Machine-learning estimates, not calculations

At the ML-predicted HSE06 level, Cl on P's site next to interstitial Co in zinc-blende GaP in F-43m shows a binding energy (positive if they attract) (Fermi level at mid-gap) of -0.26 eV.

At the estimated HSE06 level, Ta on B's site next to interstitial H in cubic BAs in F-43m shows a binding energy (positive if they attract) (Ta_B(+1) + H_i(0) → Ta_B–H_i(+1)) of 1.53 eV.

According to estimated HSE06, the Li-Na pair (Li_i–Na_Ge) in alpha-quartz GeO2 in P3121 has a binding energy (positive if they attract) (Na_Ge(-3) + Li_i(+1) → Na_Ge–Li_i(-2)) of 3.04 eV.

According to surrogate HSE06, Zn on Si's site next to interstitial K in diamond cubic Si in Fd-3m has a binding energy (positive if they attract) (Fermi level at the valence band's top) of 0.5 eV.

According to surrogate HSE06, the Co-Si pair (Co_i–Si_Al) in wurtzite AlN in P63mc has a binding energy (positive if they attract) (Fermi level at the conduction band's bottom) of 1.22 eV.

According to surrogate HSE06, the O-Mg pair (O_i–Mg_In) in c-In2O3 has a binding energy (positive if they attract) (Mg_In(-1) + O_i(+1) → Mg_In–O_i(0)) of 1.13 eV.

According to estimated HSE06, the Sn-Lu pair (Sn_Hf–Lu_Hf) in monoclinic HfO2 in P21/c has a binding energy (positive if they attract) (Fermi level at the host's own trapped hole's level) of 0.11 eV.

According to estimated HSE06, the H-Al pair (H_i–Al_W) in 2H-WSe2 has a binding energy (positive if they attract) (Al_W(-1) + H_i(+1) → Al_W–H_i(0)) of 0.72 eV.